Surrogate-model predictions

We ran ML-estimated r2SCAN+rVV10 on gallium (001) [Cmce]/LaZn₅ (11-21) [P6/mmm] and found that its work of separation is 1.93 J/m².
When gold (100) [Fm-3m]/IGZO (11-20) [R3m] is calculated with ML-estimated r2SCAN+rVV10 (remark: this method failed a lab check: work of separation), the work of separation is 1.1 J/m².
We ran ML-estimated r2SCAN+rVV10 on rhodium (111) [Fm-3m]/AgScO₂ (11-20) [R-3m] (remark: this method failed a lab check: work of separation) and found that its work of separation is 1.74 J/m².
When iron (110) [Im-3m]/Ta₄AlC₃ (0001) [P6₃/mmc] is calculated with ML-estimated r2SCAN+rVV10, the work of separation is 5.05 J/m².